ML-DFT (r2SCAN) predicts that Sc8Mn7Fe16Au (P4/mmm) has a current spin polarisation P of 44 %.
ML-DFT (r2SCAN) gives Ce2Ge7La2Sr2Zn6 (I-4m2) a current spin polarisation P of -5 %.
ML-DFT (r2SCAN) gives SrMg3Cu (Pm-3m) a current spin polarisation P of 22 %.
ML-DFT (r2SCAN) predicts that AlNi6W (P4/mmm) has a current spin polarisation P of 25 %.
ML-DFT (r2SCAN) gives Co5CrTe8 (F-43m) a current spin polarisation P of 78 %.
ML-DFT (r2SCAN) predicts that Al4Fe2Ir5Ru5 (P2/c) has a current spin polarisation P of 6 %.
ML-DFT (r2SCAN) predicts that GaMn3 (Fm-3m) has a current spin polarisation P of 25 %.
ML-DFT (r2SCAN) gives Ir6MnPt (P-6m2) a current spin polarisation P of 6 %.